Properties predicted by machine learning for known or invented materials (not simulated directly).

[ML-r2SCAN+rVV10 with HSE06 band edges] Rh(001) on AlN(11−20) (wurtzite structure): electron injection barrier = 3.32 eV
[ML-r2SCAN+rVV10 with HSE06 band edges] film of TiN (001) on Ta2O5 (100) (B-type pentoxide structure): electron injection barrier = 0.46 eV
[ML-r2SCAN+rVV10 with HSE06 band edges] film of Na (110) on SiO2 (100) (rutile structure): electron injection barrier = 1.19 eV
[ML-r2SCAN+rVV10 with HSE06 band edges] TiN(001) on YF3(010) (β-YF3 structure): electron injection barrier = 2.26 eV
[ML-r2SCAN+rVV10 with HSE06 band edges] TiN(001) on LiYF4(112) (scheelite structure): electron injection barrier = 2.67 eV
[ML-r2SCAN+rVV10 with HSE06 band edges] Pd(001) on Li2CO3(001) (zabuyelite structure): electron injection barrier = 4.31 eV
[ML-r2SCAN+rVV10 with HSE06 band edges] film of NiAl (110) on Zr-ended CaZrO3 (010) (orthorhombic perovskite structure): electron injection barrier = 2.13 eV
[ML-r2SCAN+rVV10 with HSE06 band edges] film of TiN (001) on Sn-ended CaSnO3 (010) (orthorhombic perovskite structure): electron injection barrier = 0.48 eV
[ML-r2SCAN+rVV10 with HSE06 band edges] film of RuAl (110) on MgCO3 (10−14) (calcite structure): electron injection barrier = 2.66 eV
[ML-r2SCAN+rVV10 with HSE06 band edges] film of Ag (111) on NaF (001) (rock salt structure): electron injection barrier = 4.25 eV
[ML-r2SCAN+rVV10 with HSE06 band edges] film of CuZn (110) on LaGaO3 (010) (orthorhombic perovskite structure): electron injection barrier = 2.70 eV
[ML-r2SCAN+rVV10 with HSE06 band edges] film of W (110) on Na2O (110) (antifluorite structure): electron injection barrier = 0.03 eV
[ML-r2SCAN+rVV10 with HSE06 band edges] film of CuAu (101) on PbWO4 (101) (scheelite structure): electron injection barrier = 2.18 eV
[ML-r2SCAN+rVV10 with HSE06 band edges] film of CuPd (110) on Na2O (111) (antifluorite structure): electron injection barrier = 2.54 eV
[ML-r2SCAN+rVV10 with HSE06 band edges] film of Hf (0001) on ZrO2-ended BaZrO3 (001) (cubic perovskite structure): electron injection barrier = 0.65 eV
[ML-r2SCAN+rVV10 with HSE06 band edges] film of Ir (001) on Ga2O3 (01−12) (corundum structure): electron injection barrier = 1.60 eV
[ML-r2SCAN+rVV10 with HSE06 band edges] film of V (110) on BiOCl (001) (matlockite structure): electron injection barrier = 0.04 eV
[ML-r2SCAN+rVV10 with HSE06 band edges] film of Ir (111) on MgF2 (101) (rutile structure): electron injection barrier = 4.03 eV
[ML-r2SCAN+rVV10 with HSE06 band edges] film of Tl (0001) on ZnO (11−20) (wurtzite structure): electron injection barrier = -0.07 eV
[ML-r2SCAN+rVV10 with HSE06 band edges] film of CuPd (110) on MgTiO3 (0001) (ilmenite structure): electron injection barrier = 2.39 eV
[ML-r2SCAN+rVV10 with HSE06 band edges] film of Ru (0001) on YVO4 (100) (zircon structure): electron injection barrier = 0.52 eV
[ML-r2SCAN+rVV10 with HSE06 band edges] film of Ni (111) on CeO2 (110) (fluorite structure): electron injection barrier = 0.90 eV
[ML-r2SCAN+rVV10 with HSE06 band edges] Al3Sc(111) on Y2SiO5(−111) (X2 oxyorthosilicate structure): electron injection barrier = 2.32 eV
[ML-r2SCAN+rVV10 with HSE06 band edges] film of Cu (111) on NaF (001) (rock salt structure): electron injection barrier = 4.31 eV